Learned estimates of DFT results for known or invented materials (not calculations):

rhombohedral Mg<sub>2</sub>MnFePdPt<sub>2</sub>O<sub>9</sub> (R3) by ML-r2SCAN+U (remark: without LO-TO splitting) => top optical phonon 625 cm-1
Cu<sub>31</sub>Nb<sub>16</sub>N<sub>53</sub> glass by ML-r2SCAN meta-GGA (remark: a learned potential made the glass) => density 5.6 g/cm³
monoclinic KBeAcF<sub>6</sub> (P2<sub>1</sub>/m) by ML-r2SCAN meta-GGA (remark: without LO-TO splitting) => top optical phonon 838 cm-1
tetragonal Pt<sub>2</sub>Si(101) deposited on tetragonal Nb<sub>4</sub>N<sub>5</sub>(100) by ML-r2SCAN+rVV10 (remark: this method failed a lab check) => work of separation 2.0 J/m²
VRh3 on InGaAs2(110) by ML-r2SCAN meta-GGA => interface energy 0.6 J/m²
monoclinic Li<sub>2</sub>TiFeAg<sub>3</sub>O<sub>7</sub> (P2<sub>1</sub>) by ML-r2SCAN+U => bulk modulus 110 GPa
Cd4SnHgTe6 (Cc), Cd vacancy, in the growth that favours it most by ML-r2SCAN+rVV10 with HSE06 band edges (remark: further charges may be stable) => formation energy with Fermi level in mid gap 0.6 eV
monoclinic Cr<sub>2</sub>SiTe<sub>3</sub> (Cc), (0 1 0) face, from the bulk band edges by ML-HSE06 hybrid DFT => ionization energy 5.1 eV
monoclinic Sc<sub>6</sub>Te<sub>2</sub>PtSe<sub>3</sub> (C2/m) by ML-r2SCAN meta-GGA => plasma frequency 2.1 eV
(SrO)<sub>0.647</sub>(Al<sub>2</sub>O<sub>3</sub>)<sub>0.198</sub>(SiO<sub>2</sub>)<sub>0.156</sub> glass by an ML model of a learned potential => density 3.8 g/cm³
amorphous Al<sub>2</sub>O<sub>3</sub> with a La overlayer by ML-r2SCAN meta-GGA (remark: a learned potential made the glass) => unrelaxed work of separation 3.2 J/m²
amorphous Ta47N32Hf21 oxide by ML-r2SCAN+rVV10 (remark: a learned potential made the glass) => density 6.8 g/cm³
monoclinic Sr<sub>2</sub>PtW<sub>2</sub>O<sub>8</sub> (C2/m), (1 0 0) face by ML-r2SCAN+U => ionization energy 2.9 eV
cubic Ca<sub>3</sub>SnO(100) on top of monoclinic Cu<sub>2</sub>GeS<sub>3</sub>(010) by ML-r2SCAN+rVV10 with HSE06 band edges => valence offset (film less substrate) 1.3 eV
cubic ZrO<sub>2</sub>(110) deposited on rhombohedral B(01-12) by ML-r2SCAN+rVV10 (remark: this method failed a lab check) => work of separation 2.5 J/m²
tetragonal Pb<sub>16</sub>CdGe<sub>15</sub>O<sub>48</sub> (I4mm) by ML-HSE06 hybrid DFT => predicted band gap 2.8 eV
monoclinic Te<sub>3</sub>Se (C2/m), (2 0 -3) face by an ML model of the study of adsorption in HSE06+D4 (starting from r2SCAN+rVV10's structures) => adsorption energy of CO by HSE06+D4 -0.1 eV
tetragonal AgRbBr<sub>2</sub> (I4/mcm), H<sub>i</sub> center by an ML model of the study of a defect (r2SCAN+rVV10, against HSE06's band edges) (remark: further charges may be stable) => defect's formation energy in mid-gap, under the growth that favours it 2.1 eV
NaB (P212121) by ML-r2SCAN meta-GGA => mean lattice thermal conductivity with one isotope of each element at 300 K by the Boltzmann equation in r2SCAN 2.7 W/(m K)
hexagonal Al<sub>5</sub>C<sub>3</sub>N(0001) on top of rhombohedral NaHF<sub>2</sub>(01-12) by ML-r2SCAN+rVV10 with HSE06 band edges => valence offset (film less substrate) 6.2 eV
tetragonal Ti<sub>6</sub>HgPd<sub>6</sub> (P-4m2) by ML-r2SCAN meta-GGA => energy of formation -0.5 eV/atom
(ZrO<sub>2</sub>)<sub>0.8</sub>(HfO<sub>2</sub>)<sub>0.09</sub>(TiO<sub>2</sub>)<sub>0.07</sub>(BaO)<sub>0.04</sub> glass by ML-r2SCAN with HSE06's shift (remark: a learned potential made the glass; this method failed a lab check) => predicted Tauc gap 4.7 eV
rhombohedral Ba<sub>5</sub>Sr<sub>3</sub>Zr<sub>2</sub>O<sub>12</sub> (R-3) by ML-HSE06 hybrid DFT (remark: without LO-TO splitting) => top optical phonon 647 cm-1
tetragonal Mg<sub>3</sub>BeS<sub>4</sub> (I-42m), S<sub>Mg</sub> center by ML-r2SCAN with HSE06 band edges (remark: further charges may be stable) => transition level above valence band (+1/0) 1.1 eV